These calculated values have been blurred a little, so none is exact

{"compound": "HfO2", "space_group": "Pca21", "system": "first-neighbour pair formed by F on the O sublattice and the O vacancy", "method": "approximate HSE06", "binding energy with the Fermi level at mid-gap [eV]": -0.16}
{"compound": "4H-SiC", "system": "nearest-neighbour pair of the O_i defect and P at a site normally held by Si", "method": "approximate HSE06", "binding energy, neutral complex from neutral partners [eV]": 0.28}